1. Ca2VGaIr2S2 (space group C2/m): ML-r2SCAN meta-GGA formation energy -1.16 eV per atom
2. Ca3Zn8Sn9Au8 (space group R-3m): ML-r2SCAN meta-GGA plasma frequency 3.83 eV
3. LaRh2Si2 (space group P4/nmm): ML-r2SCAN meta-GGA predicted E_g 0.00 eV
4. ZnIn2SnP4 (space group Pmn2_1), Zn vacancy defect: ML-r²SCAN+rVV10 with HSE06 band edges (remark: further charges may be stable) (+1/0) CTL above the VBM 0.44 eV